Machine-learning estimates, not calculations

{"formula": "P6222 NbSi2(0001) on P63/mmc MoS2(0001)", "xc": "ML-r2SCAN+rVV10", "remark": "this method failed a lab check: work of separation", "work of separation per unit area [J/m²]": 0.77}
{"formula": "cubic ZrRu(100) on top of cubic PbTiO3(110)", "xc": "ML-r2SCAN+rVV10", "remark": "this method failed a lab check: work of separation", "work of separation per unit area [J/m²]": 3.37}
{"formula": "orthorhombic IrSi(101) on top of cubic LaP(100)", "xc": "ML-r2SCAN+rVV10", "remark": "this method failed a lab check: work of separation", "work of separation per unit area [J/m²]": 1.83}
{"formula": "ZrSi2(001) with a Li(110) overlayer", "xc": "ML-r2SCAN+rVV10", "remark": "this method has passed no lab check, and failed one on pairs that react", "interface separation energy [J/m²]": 1.9}